crystal & space group & case & functional & remark & defect formation energy for a midgap Fermi level, minimized over the allowed atomic chemical potentials [eV] \\
\hline
Ga2O3 & Ia-3 & Mg on Ga's site & an ML model of the study of a defect (r2SCAN, against HSE06's band edges) & further charges may be stable & 0.88 \\